Surrogate-model predictions

crystal & functional & remark & work of separation [J/m²] \\
\hline
Sn(100)/cubic CdSe(100) junction & ML-r²SCAN+rVV10 & this method failed a lab check: work of separation & 0.57 \\
LaNi₂(100)/Li₃Sb(100) junction & ML-r²SCAN+rVV10 & this method failed a lab check: work of separation & 1.6 \\
film of CuAu(101) on Al₂O₃(011̄2) (corundum structure) & ML-r²SCAN+rVV10 & this method failed a lab check: a work of adhesion's change between two substrates & 0.93 \\
Nb₃Au(100)/cubic HfO₂(110) junction & ML-r²SCAN+rVV10 & this method failed a lab check: work of separation & 2.84 \\